Estimated by a model fitted to DFT

At the estimated r2SCAN+rVV10 level, a film of orthorhombic Ni$_{2}$Si(100) on tetragonal NbP(001) shows a W$_{sep}$ of 4.46 J/m².
According to estimated r2SCAN+rVV10, a film of cubic YZn(100) on hexagonal MnAs(10$\bar{1}$0) has a W$_{sep}$ of 2.53 J/m².